Machine-learning estimates, not calculations

the tetragonal Hf₂Si(101)/tetragonal Nb₄O₅(101) interface was studied in ML-r2SCAN+rVV10, where its work of separation equals 3.55 J m⁻².

P6/mmm TaB2(0001) on I4/mmm La2O2Te(103) was studied in ML-r2SCAN+rVV10 (remark: this method failed a lab check: work of separation), where its work of separation equals 1.71 J m⁻².